## Si10H10Cl2B2 in P-43m
ML-r2SCAN+rVV10 results
elastic constant (C44): 12.9 GPa

## BiMn₂O₂(PO₄) in C2, #5
ML-r2SCAN results
elastic constant (C44): 36.3 GPa

## Mg3ZnAl in C2/m
ML-r2SCAN results
elastic constant (C44): 22.7 GPa

## PbSe(PO4)2 in C2/c
ML-r2SCAN results
elastic constant (C44): 34.2 GPa

## SmSbTe3 in R3m
ML-r2SCAN+rVV10 results
elastic constant (C44): 19.2 GPa

## C8H5SrO2 in P-1
ML-r2SCAN+rVV10 results
elastic constant (C44): 12.1 GPa

## V2RhIr5 in Amm2
ML-r2SCAN results
elastic constant (C44): 176.7 GPa

## InZr₃Se₂ in P6₃/mmc, #194
ML-r2SCAN results
elastic constant (C44): 64.5 GPa